Rough figures, taken from calculations and perturbed at random.

The approximate HSE06 E$_{b}$ for $\mathrm{H_{i}}$[+1] + $\mathrm{O_{i}}$[-1] ⇌ ($\mathrm{H_{i}}$–$\mathrm{O_{i}}$)[0] (isolated defects minus complex) for a pair made of a H interstitial and interstitial O in α-quartz O$_{2}$Si is 1.9 eV.
What does approximate r2SCAN give for the impurity segregation energy (interface minus bulk GaAs) of Cu_i at the In$_{0.5}$Ga$_{0.5}$P/GaAs(001) heterointerface (0.78×10¹⁴ cm⁻²)? about -0.2 eV.
Next is the sulfur interstitial at site 3 (1 Ti and 4 Si neighbours) in an amorphous Ti$_{0.50}$Si$_{0.50}$ contact layer on silicon (sample 6), where approximate HSE06 with spin–orbit coupling puts the ΔE$_{seg}$ (bulk reference) at about -1.7 eV.
The approximate HSE06 number for the metastable trap depth E$_{c}$ − E$_{t}$ (+2/+1) of an O vacancy in alpha-quartz GeO$_{2}$ (P3$_{1}$21, no. 152) is 2.51 eV.
Applied to AlSb/In0.5625Ga0.4375Sb on In0.0625Al0.9375Sb(001), approximate HSE06 with spin–orbit coupling gives the valence band offset E$_{v}$(AlSb) − E$_{v}$(In$_{0.5625}$Ga$_{0.4375}$Sb) as about -0.61 eV.
We consider W$_{5}$Si$_{3}$ (100) [I4/mcm] on top of PbSe (100) [Fm$\bar{3}$m] (remark: this method failed a lab check: a barrier's change between two metals on one substrate), for which the approximate r2SCAN+rVV10 with HSE06 band edges Schottky barrier Φ$_{p}$ is about 0.16 eV.
System: interstitial Br at the Si$_{0.75}$Ge$_{0.25}$/Si(110) interface (1.19×10¹⁴ cm⁻²) (remark: another sort of site lies lower; the alloy is an ordered stand-in); functional: approximate r2SCAN; E$_{rel}$ of an interstitial in the Si$_{0.75}$Ge$_{0.25}$ interior vs. the main interface site: -0.07 eV.
Entry for the Al$_{5}$C$_{3}$N (0001) [P6$_{3}$/mmc]/PbTiO$_{3}$ (100) [P4mm] interface: approximate r2SCAN+rVV10 with HSE06 band edges conduction band offset E$_{c}$(Al$_{5}$C$_{3}$N) − E$_{c}$(PbTiO$_{3}$) = 0.56 eV.
For Ge migration by the vacancy mechanism in Au (Fm-3m, fcc, on Au's site, paired with a vacancy of Au), we find the approximate r2SCAN ΔE$_{m}$ for 3D migration to be about 0.31 eV.
The approximate r2SCAN+rVV10 with HSE06 band edges prediction for the valence band offset E$_{v}$(MgPSe$_{3}$) − E$_{v}$(Bi$_{2}$Te$_{2}$Se) of the Bi$_{2}$Te$_{2}$Se/MgPSe$_{3}$ vdW heterojunction (remark: this method failed a lab check: barrier for holes) is about -1.13 eV.
Method: approximate HSE06; property: E$_{b}$ for $\mathrm{Sb_{Ge}}$[+1] + $\mathrm{Sn_{Ge}}$[0] ⇌ ($\mathrm{Sb_{Ge}}$–$\mathrm{Sn_{Ge}}$)[+1] (isolated defects minus complex); structure: Sb on Ge's site next to Sn on Ge's site in diamond-cubic Ge (Fd-3m); value: 0.40 eV.
Result for a pair made of Al substituting for Zr and Sc substituting for Zr in baddeleyite (O$_{2}$Zr), approximate PBE0 level, E$_{b}$ for $\mathrm{Al_{Zr}}$[-1] + $\mathrm{Sc_{Zr}}$[-1] ⇌ ($\mathrm{Al_{Zr}}$–$\mathrm{Sc_{Zr}}$)[-2] (isolated defects minus complex): about -0.35 eV.
Applied to Sn substituting for Si in plane 5 (site 1, 4 Si neighbors) at the a-Ti$_{0.50}$Si$_{0.50}$/Si interface, sample 23, approximate r2SCAN (VASP, relaxed) gives the change in electron Schottky barrier height as 0.1 eV.
Next is Fm-3m PbTe(100) on I-4 ZnGa2S4(100), where approximate r2SCAN+rVV10 with HSE06 band edges puts the conduction band offset E$_{c}$(PbTe) − E$_{c}$(ZnGa$_{2}$S$_{4}$) at about -1.14 eV.
Going by approximate r2SCAN, the average segregation energy per defect for a Σ = 3 (111) boundary in molybdenum with the atom at its crowded site removed should be -3.04 eV.
